Rough figures, taken from calculations and perturbed at random

Formula & Case & Functional & Transition level above valence band (+2/0) [eV] \\
\hline
wurtzite AlN & Ti_Al-H_i complex & approximate HSE06 & 1.94 \\